Surrogate-model predictions

estimated HSE06 run on zinc-blende SiGe (space group F-43m), Zn_Si-V_Si pair, an ordered alloy (remark: shallow levels aren't counted) finished: transition level for 0/-1 relative to the VBM = 0.31 eV
estimated HSE06 run on monoclinic Ga2O3, Hf replacing a Ga atom paired with a Cr_i interstitial (remark: shallow levels aren't counted) finished: energy of the +3/+2 transition above the valence band top = 2.36 eV
ML-predicted HSE06 run on germanium, In on Ge's site next to interstitial N finished: neutral-state association energy = 1.02 eV
estimated HSE06 run on 4H-SiC (space group P63mc), Mg occupying one Si site paired with the Be interstitial at nearest-neighbour distance finished: binding energy with the Fermi level at mid-gap = 3.25 eV
ML-r2SCAN run on CaF2, -2 state of Zr_Ca with a neighbouring V_Ca, fluorite-type finished: migration enthalpy = 2.43 eV
surrogate HSE06 run on HfZrO4 (space group Pc), As on Zr's site next to F on O's site, an ordered alloy finished: equilibrium binding energy at the host's own trapped hole's level = 0.12 eV
ML-HSE06 run on diamond, Na on C's site next to O on C's site (remark: shallow levels aren't counted) finished: +2/+1 thermodynamic level (from VBM) = 0.01 eV
surrogate HSE06 run on rhombohedral LaAlO3 (space group R-3c), copper interstitial beside a Hf_Al substitution finished: binding energy (positive if they attract) (Fermi level at the valence band's top) = -0.38 eV
ML-HSE06 run on cubic BAs, nearest-neighbor pair of a Li_i interstitial and Mo at a B site finished: pair binding energy at total charge +2 = -0.01 eV
ML-predicted HSE run on diamond cubic Si, complex formed by interstitial N and substitutional vanadium finished: binding energy (positive if they attract) (between neutral defects) = 1.51 eV
estimated HSE06 run on wurtzite ZnO, complex of substitutional C on the Zn sublattice and the Zn vacancy (remark: shallow levels aren't counted) finished: transition level above valence band (+2/+1) = 0.09 eV
surrogate HSE06 run on α-Al2O3, V_Al vacancy next to an extra, interstitial Fe atom finished: binding energy (Fermi level at the conduction band's bottom) = 0.85 eV